compound & space group & case & functional & remark & result \\
\hline
W3Ca gate electrode on HfO2 & - & - & ML-DFT (r2SCAN) & a learned potential made the glass; this method failed a lab check & WF_eff 3.27 eV \\
non-crystalline SiMgSrOxNy (Si:Mg:Sr = 42:32:26, O:N = 65:35) & - & - & ML-DFT (r2SCAN) & a learned potential made the glass & formation energy per atom (ΔEf) -2.34 eV per atom \\
NiAlON & P4/nmm & - & ML-DFT (r2SCAN) & - & estimated bandgap 0.00 eV \\
non-crystalline Ge0.64Hf0.36O2 & - & - & ML-r2SCAN with HSE06's shift & a learned potential made the glass; this method failed a lab check & estimated optical band gap (Tauc) 4.92 eV \\
PbGeO3/SrHf0.75Sn0.25O3 on KTa0.5Sb0.5O3(001) & - & - & an ML model of a dielectric-dependent hybrid + spin-orbit coupling & this method failed a lab check & conduction-band offset (SrHf0.75Sn0.25O3 minus PbGeO3) 3.95 eV \\
Ca4HfAs4 (001) surface & P-1 & from the bulk band edges & ML-hybrid DFT (HSE06) & - & ionisation energy 3.65 eV \\
non-crystalline In0.43Si0.23Te0.14S0.2 & - & - & ML-DFT (r2SCAN) & a learned potential made the glass & static relative permittivity 24.0 \\
KTaO3–Sr0.5Ba0.5HfO3 heterointerface on SrHf0.75Ti0.25O3(001) & - & - & an ML model of a dielectric-dependent hybrid + spin-orbit coupling & this method failed a lab check & conduction-band offset (Ba0.5Sr0.5HfO3 minus KTaO3) 2.03 eV \\
palladium in tantalum at 750 K & - & - & ML-DFT (r2SCAN) & - & intergranular segregation free energy -0.52 eV \\
Zr2Al4C5 & R-3m & - & ML-r2SCAN, quasi-harmonic to first order & - & average linear CTE at 300 K (r2SCAN) 5.9 ×10⁻⁶ K⁻¹ \\
Ti3B6Os9PtRh3 & P-62m & - & ML-DFT (r2SCAN) & - & enthalpy of formation -0.44 eV per atom \\
InAsSe & Pm & As-on-Se antisite defect (As_{Se}) & ML-r2SCAN with HSE06 band edges & further charges may be stable & ε(0/1−) − Ev 0.31 eV \\